Cr12Fe4Cu3AuO25 (space group R-3m) | ML-r2SCAN+U | bulk modulus B 196 GPa
Ta₂BeAl (space group P2₁/m) | ML-r²SCAN | estimated bandgap 0.00 eV
Na₂Ge₃P₃ (space group C2/m), substitutional Se impurity at the P site, at the defect's most favorable μ limit | ML-r2SCAN with HSE06 band edges (remark: further charges may be stable) | defect formation enthalpy with the Fermi energy at midgap 1.35 eV
VPt (space group P4/ncc), neutral Pt vacancy, in the platinum-rich limit | ML-r²SCAN | defect formation enthalpy ΔHf 3.40 eV